# Neural-network predictions for materials that may not exist

| Formula | Symmetry | System | Functional | Remark | Result |
|---|---|---|---|---|---|
| amorphous Ga8Si8S63Se21 | - | - | ML-r2SCAN+D3 | a learned potential made the glass | energy of formation -0.18 eV/atom |
| Hf2 Mn3 Nb1 | #11 | - | ML-r2SCAN, quasi-harmonic to first order | - | mean linear thermal expansion coefficient at room temperature from r2SCAN 9.6 ×10⁻⁶ K⁻¹ |
| Ti4GaC2S | R3m | - | ML-r²SCAN | - | formation energy -1.12 eV/atom |
| Ba2 F57 Ge7 Pb1 Y7 | #14 | T/K = 300 | ML-r²SCAN | - | lattice contribution to thermal conductivity in the isotopically pure limit 1.17 W/mK |
| P63mc ZnO(10-10) on Fm-3m PbS(100) | - | - | ML-r2SCAN+rVV10 | this method failed a lab check | ideal work of separation 0.94 J m⁻² |
| As1 Ca1 F2 Sc1 | #186 | - | ML-r²SCAN | - | m_h* 0.62 m0 |
| Br6 Cd1 Sn1 Tl2 | #225 | - | ML-r2SCAN+rVV10 | - | m_h* 0.56 m0 |
| NbN(100)–1L SnS2 interface | - | - | ML-r2SCAN+rVV10 with HSE06 band edges | this method failed a lab check | electron barrier height 0.23 eV |
| Sc7In3 | Immm | (101) surface | ML-GGA-PBEsol | - | WF 3.52 eV |
| Ca1 Ga2 Ru1 | #164 | - | ML-r²SCAN | - | free-carrier plasma frequency 4.68 eV |
| La1 P3 Sr3 | #161 | - | ML-r2SCAN+rVV10 | - | estimated bandgap 1.32 eV |
| WCuB | Cmcm | (010) surface | ML-BEEF-vdW, on RPBE's structures | - | CO adsorption energy (BEEF-vdW) -1.42 eV |